1. Cu$_2$BeSnTe$_4$ [I-4, No. 82]: ML-r2SCAN+rVV10 and r2SCAN maximum shear piezoelectric response d$_{shear}$ 2.55 pC/N
2. GaYbZnO4 [R3m]: ML-DFT (r2SCAN) maximum shear piezoelectric response d$_{shear}$ 6.1 pC/N
3. K$_2$LiGaAs$_2$ [P-4, No. 81]: ML-DFT (r2SCAN) maximum shear piezoelectric response d$_{shear}$ 6.4 pC/N
4. ZnFeSrF$_6$ [C2, No. 5]: ML-r2SCAN+U and HSE06 maximum shear piezoelectric response d$_{shear}$ 8.1 pC/N